Machine-learning estimates, not calculations

bcc W(110) on top of δ-NbN(100); ML-predicted r2SCAN+rVV10; work of interfacial separation 3.72 J m⁻²
orthorhombic V2MoO8(010) on top of monoclinic Bi2O3(10-1); ML-predicted r2SCAN+rVV10; work of interfacial separation 0.42 J m⁻²
β′-TaRu(101) on top of delafossite PtCoO2(01-12); ML-predicted r2SCAN+rVV10; work of interfacial separation 3.71 J m⁻²
bcc Nb(110) on top of orthorhombic NbB(111); ML-predicted r2SCAN+rVV10; work of interfacial separation 4.77 J m⁻²
fcc Pb(111) on top of orthorhombic PtGe(001); ML-predicted r2SCAN+rVV10; work of interfacial separation 1.48 J m⁻²
cubic La(111) on top of L10 NbIr(110); ML-predicted r2SCAN+rVV10; work of interfacial separation 3.19 J m⁻²
cubic MgAu(100) on top of hexagonal AlN(11-20); ML-predicted r2SCAN+rVV10 (remark: this method failed a lab check: work of separation); work of interfacial separation 1.71 J m⁻²
tetragonal Mo3B2(100) on top of orthorhombic LiC(101); ML-predicted r2SCAN+rVV10 (remark: this method failed a lab check: work of separation); work of interfacial separation 1.92 J m⁻²
Pm-3m SrZrO3(100) on P42/ncm AuBr(001); ML-predicted r2SCAN+rVV10; work of interfacial separation 0.35 J m⁻²
hexagonal Zr(10-10) on top of bcc Li(110); ML-predicted r2SCAN+rVV10; work of interfacial separation 1.75 J m⁻²
Pt(001)/NbB(111); ML-predicted r2SCAN+rVV10 (remark: this method has passed no lab check, and failed one on pairs that react); work of separation (WoS) 5.5 J m⁻²
A15 Nb3Te(110) on top of hexagonal ScB2(11-20); ML-predicted r2SCAN+rVV10; work of interfacial separation 4.44 J m⁻²
fcc Pd(111) on top of hexagonal MoS2(0001); ML-predicted r2SCAN+rVV10 (remark: this method failed a lab check: work of separation); work of interfacial separation 1.49 J m⁻²
cubic ZrB12(110) on top of rock-salt LiI(110); ML-predicted r2SCAN+rVV10 (remark: this method failed a lab check: work of separation); work of interfacial separation 0.78 J m⁻²
β′-TaRu(110) on top of tetragonal Ba2ZrO4(110); ML-predicted r2SCAN+rVV10 (remark: this method failed a lab check: work of separation); work of interfacial separation 1.86 J m⁻²
Re(0001) on CaWO4(001) (scheelite structure); ML-predicted r2SCAN+rVV10 (remark: this method failed a lab check: a work of adhesion's change between two substrates); work of separation (WoS) 0.94 J m⁻²
orthorhombic CrB(111) on top of trigonal Ti2O(0001); ML-predicted r2SCAN+rVV10; work of interfacial separation 5.42 J m⁻²
ZrSi2-type HfGe2(021) on top of cubic Yb(110); ML-predicted r2SCAN+rVV10; work of interfacial separation 2.27 J m⁻²
orthorhombic Hf3AlN(010) on top of rhombohedral InF3(0001); ML-predicted r2SCAN+rVV10 (remark: this method failed a lab check: work of separation); work of interfacial separation 3.27 J m⁻²
tetragonal Y2BiO2(101) on top of cubic ThN(100); ML-predicted r2SCAN+rVV10; work of interfacial separation 1.73 J m⁻²
Fdd2 Y3Ge5(010) on R-3m CdCl2(0001); ML-predicted r2SCAN+rVV10 (remark: this method failed a lab check: work of separation); work of interfacial separation 0.37 J m⁻²
tetragonal Mo2B(101) on top of AlB2-type YSi2(10-10); ML-predicted r2SCAN+rVV10; work of interfacial separation 4.19 J m⁻²
orthorhombic ZrSi(010) on top of trigonal Sb2Te(0001); ML-predicted r2SCAN+rVV10; work of interfacial separation 0.89 J m⁻²
R-3m KLaO2(10-14) on Fm-3m CaO(100); ML-predicted r2SCAN+rVV10; work of interfacial separation 0.54 J m⁻²
Fm-3m K2O(110) on Fd-3m Ge(110); ML-predicted r2SCAN+rVV10; work of interfacial separation 1.29 J m⁻²
bcc Na(111) on top of orthorhombic Ru5Si3(100); ML-predicted r2SCAN+rVV10; work of interfacial separation 1.68 J m⁻²
Pnma GdGaO3(100) on P21/m HfSe3(001); ML-predicted r2SCAN+rVV10; work of interfacial separation 0.65 J m⁻²
hcp Os(0001) on top of tetragonal Y2BiO2(101); ML-predicted r2SCAN+rVV10; work of interfacial separation 1.85 J m⁻²
Fm-3m ZrC(100) on P42/nmc Nb4O5(101); ML-predicted r2SCAN+rVV10; work of interfacial separation 2.14 J m⁻²
R-3m PtCoO2(11-20) on P63/mmc Ti2GaN(0001); ML-predicted r2SCAN+rVV10; work of interfacial separation 4.77 J m⁻²
trigonal SrMg2Sb2(0001) on top of tetragonal Ca4As2O(101); ML-predicted r2SCAN+rVV10; work of interfacial separation 1.13 J m⁻²
monoclinic V2O5(001) on top of rhombohedral Sb2TeSe2(0001); ML-predicted r2SCAN+rVV10; work of interfacial separation 0.32 J m⁻²